According to ML-r2SCAN meta-GGA, the neutral O vacancy in ordered Sr0.5Ca0.5NbO3 (Pmn2_1) (O-rich) has a formation energy of 6.35 eV. At the ML-r2SCAN meta-GGA level, the neutral S vacancy in Cr1 S3 Sm1 (Pnma) (S-rich) shows a formation energy of 2.77 eV. According to ML-r2SCAN meta-GGA, the neutral Rh vacancy in O32 Rh7 Ta8 Tl1 (Cm) (Rh-rich) has a formation energy of 2.82 eV. At the ML-r2SCAN+rVV10 level, the neutral S vacancy in Ge2 S5 (C2/m) (S-rich) shows a formation energy of 0.56 eV.